Estimates, from a fitted model

Columns: ML-estimated energy of formation [eV/atom]; ML-estimated mean atomic volume [Å³]; ML-estimated thermal conductivity λ [W/(cm K)]; ML-estimated T_m [kelvin]; ML-estimated hardness [GPa]
LiH₂ClS (Cmcm) is -0.92 15.6 0.0162 450 0.71
Sc₇Ce₄Br₂₀ is -1.89 30 0.0109 1100 1.6
V₀.₄₈Cr₀.₅₂O₂ is -2.36 11.4 0.072 1800 10
Al₃Rh is -0.67 15.0 0.093 1600 7.1
Ni₂Nb is -0.23 13.1 0.495 1700 4.6
Li2BeBr4 is -1.61 24 0.0106 630 0.70
Ba5Zr2 is 0.08 47 0.0284 920 0.78
Co₂O is -0.69 10.4 0.186 1500 4.6
Ca₃N is -0.68 29 0.59 1200 1.8
RbHCl₂ is -1.54 26 0.0108 470 0.29
KBrO₂F₂ is -1.14 17.4 0.0084 490 0.8
Ca11Mg6F34 is -4.12 12.6 0.0487 1400 2.5
Ce₂Br₅ is -2.24 32 0.0081 1000 1.1
Ca2PtN2 is -0.82 16.2 0.058 1600 6.0
FeCaAs₂ is -0.70 19.3 0.0251 1400 3.5
Ag₃HoK₆Sb₄ is -0.53 34 0.0065 980 1.4
NiY3AlS7 is -1.84 20 0.0152 1700 4.9
Ag₂CuCl₄ is -0.70 22 0.00489 610 0.63
La2O2Fe2 is -1.91 17.1 0.0344 1800 7.3
Sr₂Lu₅ is -0.02 36 0.076 1300 0.9
IrPd is 0.07 14.3 1.04 2100 1.2
Mo₅Ni₃Ba₆O₂₄ is -2.44 15.0 0.0202 1700 5.0
Sn₂BiLiO₆ is -1.80 12.4 0.0254 1600 7.3
Lu5P9O30 is -3.07 13.2 0.0410 1600 6.2